Machine-learning estimates, not calculations

GeS (001) covered by Ni (111) by ML-estimated r2SCAN+rVV10 (remark: this method failed a lab check: work of separation) -> work of separation 2 J/m²
Au (100) covered by Cr3C2 (001) by ML-estimated r2SCAN+rVV10 -> work of separation 3.3 J/m²
NiAs (10-10) covered by Zr9S2 (101) by ML-estimated r2SCAN+rVV10 -> work of separation 3.6 J/m²
PtSi (011) covered by NiSb (0001) by ML-estimated r2SCAN+rVV10 -> work of separation 3.1 J/m²
BiOCl (001) covered by Co3O4 (100) by ML-estimated r2SCAN+rVV10 -> work of separation 0.7 J/m²
ThP (100) covered by ThNi2 (10-11) by ML-estimated r2SCAN+rVV10 -> work of separation 2.1 J/m²
Fd-3m Lu2Ti2O7(110) on P-3m1 AgScSe2(0001) by ML-estimated r2SCAN+rVV10 -> work of separation 0.9 J/m²
Zr3Al3C5 (0001) covered by Fe (110) by ML-estimated r2SCAN+rVV10 -> work of separation 3.1 J/m²
Mg3Sb2 (0001) covered by BaF2 (111) by ML-estimated r2SCAN+rVV10 -> work of separation 1.2 J/m²
Rb2TeCl6 (100) covered by Nb4N5 (001) by ML-estimated r2SCAN+rVV10 (remark: this method failed a lab check: work of separation) -> work of separation 0.5 J/m²
α-W (111) covered by Nb2GaC (0001) by ML-estimated r2SCAN+rVV10 -> work of separation 5 J/m²
Ba3Nb2O8 (0001) covered by CsICl2 (01-12) by ML-estimated r2SCAN+rVV10 -> work of separation 0.3 J/m²